Predictions of a model fitted to DFT for known or invented materials.

Compound & Space group & Functional & Remark & Highest phonon wavenumber at q = 0 (without LO–TO splitting) [1/cm] \\
\hline
SnGeO3 & P2/c & ML-r2SCAN & without LO-TO splitting & 857 \\
Ba3 O9 U2 & C222, orthorhombic & ML-r²SCAN+U & without LO-TO splitting & 788 \\
SrCl2·6H2O & P321 & ML-r²SCAN+rVV10 & without LO-TO splitting & 3723 \\
U2 Zr1 & Fd-3m, cubic & ML-r2SCAN & without LO-TO splitting & 159 \\
Be2 Ga4 Ge1 O28 Si5 Sr8 & P2, monoclinic & ML-r2SCAN & without LO-TO splitting & 1096 \\
ordered Mg$_{0.25}$Zn$_{0.75}$Te & I-42m, tetragonal & ML-r²SCANh & without LO-TO splitting & 262 \\
Cu4HfS4 & I-42m & ML-r2SCAN & without LO-TO splitting & 415 \\
O7 Pa4 Pb4 Se7 & Cm, monoclinic & ML-r2SCAN & without LO-TO splitting & 599 \\
F6 Ge1 O12 Sr1 Zr8 & P2/m, monoclinic & ML-HSE06 & without LO-TO splitting & 731 \\
Cs6SbTe5O11F7 & P1 & ML-r²SCAN+rVV10 & without LO-TO splitting & 862 \\
Cd12 Hg2 S5 Te10 Zn1 & C2/m, monoclinic & ML-r2SCAN & without LO-TO splitting & 292 \\
H2 O2 Pb4 S5 Sr2 & R-3m, rhombohedral & ML-r²SCAN+U & without LO-TO splitting & 3014 \\